Estimates, from a fitted model

Each compound, then its ML-estimated atomic volume [Å^3]
Cs₃B₅O₉ (#19) = 15.76
MnBiS₃ = 22.2
Lu₂Sn₁₇ = 26.3
ZrSO₄ = 13.54
SrSi₀.₀₃Sn₃.₉₇ = 28.3
KAl = 36.6
Si₈Rh₁₁ = 13.37
GdSb₅ = 28.9
LiRbGe₄CuO₁₀ = 13.74
Mn2PCl2 = 20.3
Nb₃FeTe₆ = 24.3
Pb10H8Cl4CdN2 (P-1) = 20.7
CoPt₂S = 14.51
EuH₅C₃SO₆ = 10.75
K₂LiCuF₆ = 12.90
Eu2ZnAs2 = 25.8
Gd₉Cd₄Bi₉ = 30.2
Sr₅As₃O₁₂Br₀.₀₄F₀.₉₆ = 15.20
Cr₂I₅ = 33.4
BaRh₀.₄Co₁.₆ = 20.8
Gd₉Sb₅N₅ = 22.9
Si₀.₆Au₀.₄ = 17.34
CoAs₂H₆O₇ = 10.40
Rb₂As₂Si (#72) = 32.0
YbSnP = 23.4
NaB₁₀Ni₄ClO₁₈F₂ = 9.67
KDyO₂ = 16.14
Ba2InNbMo0.016S0.004O6.06 = 14.16
KNaGe₂O₅ (#14) = 14.96
Na3BaO4F = 14.69
P₅Pb₃S₁₀ (#4) = 23.0
Li₇SbS₆ = 18.30